La4Al7Si6 (C2/m) was studied in ML-DFT-r2SCAN, where its elastic constant (C12) equals 52 GPa.